Rough figures, taken from calculations and perturbed at random.

Applied to the P–vacancy complex (PTe–VTe) in TeZn (remark: the host may rearrange around P_Te–v_Te(-1); P_Te–v_Te can rearrange into a lower defect; v_Te can rearrange into a lower defect), approximate HSE06 gives the complex binding energy for (P_Te-V_Te)^-1 formed from P_Te^-1 + V_Te^0 (energy released on pairing) as about 0.24 eV.
The approximate r2SCAN value of the upper bound for the barrier height of long-range 3-D migration for migration of the Ru interstitial in GeO2 (P3121, α-quartz, +1 charge state, unpaired electrons: 3) is 0.49 eV.
What does approximate r2SCAN give for the solute–vacancy pair binding energy (negative = repulsive) of the Zn–vacancy pair moving on the Ta sublattice in Ta (Im-3m, bcc)? 0.35 eV.
The approximate r2SCAN value of the relative energy (Si-site substitution in the 6th Si0.25Ge0.75 atomic layer vs. main interfacial site) for the Ge/Si0.25Ge0.75(001) heterojunction with an interfacial Ge or Si atom replaced by Pb (1.59×10¹⁴ per cm²) (remark: the alloy is an ordered stand-in) is about 0.02 eV.
In this work, the complex binding energy for neutral pair from neutral constituents (energy released on pairing) for the Ca–Cl complex (CaZr–ClO) in monoclinic O2Zr (P21/c) (remark: the host may rearrange around Ca_Zr(0)) at the approximate HSE06 level is 4.22 eV.
Approximate r2SCAN | Br in an interfacial interstitial site of the Ge-on-Si(110) heterostructure (1.59×10¹⁴ per cm²) (remark: another sort of site lies lower) | energy of segregation from the silicon interior to the interface | about -0.32 eV
